Estimated by a model fitted to DFT

[ML-predicted r2SCAN+rVV10] P-4m2 InGaSb2(100) [zincblende (110)] on R-3m Ba2PCl(10-14): work of separation = 0.74 J/m²
[ML-predicted r2SCAN+rVV10] InBi(102) on a V6Si5(010) substrate: work of separation = 1.57 J/m²
[ML-predicted r2SCAN+rVV10] Fm-3m TiC(100) on Fm-3m KCl(100) (remark: this method failed a lab check: work of separation): work of separation = 0.34 J/m²
[ML-predicted r2SCAN+rVV10] Cu2CdGeTe4(001) on an AlInAs2(001) [zincblende (100)] substrate: work of separation = 1.02 J/m²
[ML-predicted r2SCAN+rVV10] YPt3(111) on a Ti3O(0001) substrate: work of separation = 5.14 J/m²
[ML-predicted r2SCAN+rVV10] CuS2(100) on a Ba2NF(10-14) substrate (remark: this method failed a lab check: work of separation): work of separation = 1.38 J/m²
[ML-predicted r2SCAN+rVV10] V(110) on a NaBr(100) substrate (remark: this method failed a lab check: work of separation): work of separation = 0.51 J/m²
[ML-predicted r2SCAN+rVV10] WC(10-10) on a SrHfO3(001) substrate (remark: this method failed a lab check: work of separation): work of separation = 1.74 J/m²
[ML-predicted r2SCAN+rVV10] Li3PO4(110) covered by Pt(001) (remark: this method failed a lab check: a work of adhesion's change between two substrates): work of separation = 0.65 J/m²
[ML-predicted r2SCAN+rVV10] HfGeO4(112) covered by Ni(111) (remark: this method failed a lab check: a work of adhesion's change between two substrates): work of separation = 2.01 J/m²
[ML-predicted r2SCAN+rVV10] Co2AlSi2(11-20) on a Tb(10-11) substrate: work of separation = 3.13 J/m²
[ML-predicted r2SCAN+rVV10] MoC(10-10) on a MgB9N(0001) substrate (remark: this method failed a lab check: work of separation): work of separation = 4.6 J/m²
[ML-predicted r2SCAN+rVV10] BiGaO3(001) on a NiSi3P4(100) substrate: work of separation = 1.09 J/m²
[ML-predicted r2SCAN+rVV10] Fm-3m TaN(100) on Pm-3m KZnF3(100) (remark: this method failed a lab check: work of separation): work of separation = 1.46 J/m²
[ML-predicted r2SCAN+rVV10] Ni3Sn4(001) on a CsO(010) substrate (remark: this method failed a lab check: work of separation): work of separation = 0.63 J/m²
[ML-predicted r2SCAN+rVV10] TaRu(110) on a ScB2(11-20) substrate: work of separation = 4.78 J/m²